Formula & Functional & Remark & n-type Schottky barrier [eV] \\
\hline
MoB on 4H-SiC(0001) & ML-r2SCAN with HSE06 band edges & this method failed a lab check & 1.26 \\
ScSb/ZnO(000-1) metal-semiconductor junction & ML-r2SCAN with HSE06 band edges & this method failed a lab check & 0.13 \\
ScPt/3C-SiC(110) metal-semiconductor junction & ML-r2SCAN with HSE06 band edges & this method failed a lab check & 0.70 \\
Pd/Ge(111) metal-semiconductor junction & ML-r2SCAN with HSE06 band edges & this method failed a lab check & 0.65 \\
PdSn/ZnO(10-10) metal-semiconductor junction & ML-r2SCAN with HSE06 band edges & this method failed a lab check & 0.07 \\
Hf$_2$Cu/GaP(100) metal-semiconductor junction & ML-r2SCAN with HSE06 band edges & this method failed a lab check & 0.98 \\
TaSi2 on AlGaN2(000-1) & ML-r2SCAN with HSE06 band edges & this method failed a lab check & 0.83 \\
Mg$_2$Y/ZnO(000-1) metal-semiconductor junction & ML-r2SCAN with HSE06 band edges & this method failed a lab check & -0.14 \\
WIr$_3$/Ge(100) metal-semiconductor junction & ML-r2SCAN with HSE06 band edges & this method failed a lab check & 0.59 \\
Nb$_3$Au/AlP(110) metal-semiconductor junction & ML-r2SCAN with HSE06 band edges & this method failed a lab check & 0.58 \\
CaSi/N-terminated diamond(100) metal-semiconductor junction & ML-r2SCAN with HSE06 band edges & this method failed a lab check & 3.10 \\
HfNi$_2$Si$_2$/Si(111) metal-semiconductor junction & ML-r2SCAN with HSE06 band edges & this method failed a lab check & 0.52 \\
Ta$_2$Se/H-terminated diamond(100) metal-semiconductor junction & ML-r2SCAN with HSE06 band edges & this method failed a lab check & 4.89 \\
TaV$_2$/AlN(10-10) metal-semiconductor junction & ML-r2SCAN with HSE06 band edges & this method failed a lab check & 2.47 \\
BeCu/ZnSe(001) metal-semiconductor junction & ML-r2SCAN with HSE06 band edges & this method failed a lab check & 1.02 \\
BaSi/AlGaN$_2$(10-10) metal-semiconductor junction & ML-r2SCAN with HSE06 band edges & this method failed a lab check & 1.68 \\